formula & functional & remark & result \\
\hline
Na(110) on TiO2(001) (brookite structure) & ML-r²SCAN+rVV10 with HSE06 band edges & - & electron barrier 0.2 eV \\
AlGaSb (Al content 56.25%)/Zn₀.₂₅Cd₀.₁₈₇₅Mg₀.₅₆₂₅Se heterojunction (substrate: GaAs(001)) & ML-HSE06 with spin–orbit coupling & this method failed a lab check & electron barrier from the first layer into the second -0.1 eV \\